Surrogate-model predictions

ML-hybrid DFT (HSE06) predicts that an O_In-V_In pair in bixbyite diindium trioxide (Ia-3) has a binding energy (positive if they attract) (Fermi level at mid-gap) of 1.38 eV.

ML-predicted DFT (r2SCAN) predicts that diffusion of Ti-site Ba via Ti vacancies in rutile titanium(IV) oxide (net charge -6) has a migration barrier of 2.18 eV.

estimated DFT (r2SCAN) predicts that Mg migration by the vacancy mechanism in Si (Fd-3m) (diamond-cubic, on Si's site, paired with a vacancy of Si, charge +2) has a migration barrier of 1.68 eV.

ML-estimated DFT (r2SCAN) gives B interstitial migration in ordered ferroelectric Hf0.5Zr0.5O2 (singly positive) a migration barrier of 1.31 eV.

ML-estimated DFT (r2SCAN) gives In interstitial migration in bulk 2H-tungsten(IV) selenide (singly positive) a migration barrier of 1.48 eV.

ML-estimated hybrid DFT (HSE06) predicts that Sn on La's site next to Ti on Al's site in rhombohedral LaAlO3 (R-3c) has a binding energy (positive if they attract) (Fermi level at the conduction band's bottom) of 0.23 eV.

ML-predicted hybrid DFT (HSE06) predicts that Ta replacing Hf neighboring a vanadium interstitial in monoclinic hafnium(IV) oxide (P21/c) (remark: shallow levels aren't counted) has a transition level above valence band (+2/+1) of 3.65 eV.

ML-predicted DFT (r2SCAN) predicts that Br migration by the vacancy mechanism in NiSi2 (Fm-3m) (fluorite-type, on Ni's site, paired with a vacancy of Ni) has a migration barrier of 3.15 eV.

ML-estimated DFT (r2SCAN) predicts that Br interstitial migration in gallium monophosphide (singly negative) has a migration barrier of 0.92 eV.

surrogate hybrid DFT (HSE06) predicts that a B_Si-La_Si pair in hafnium(IV) silicate (I41/amd) (remark: shallow levels aren't counted) has a transition level below conduction band (0/-1) of 5.38 eV.

ML-predicted hybrid DFT (HSE06) predicts that a Sc_Si-O_i pair in 4H-carborundum has a binding energy (positive if they attract) (Sc_Si(0) + O_i(+1) → Sc_Si–O_i(+1)) of 1.5 eV.

ML-hybrid DFT (HSE06) gives a Be_Sr-C_O pair in antiferrodistortive strontium titanium trioxide (remark: shallow levels aren't counted) a transition level above valence band (0/-2) of 2.85 eV.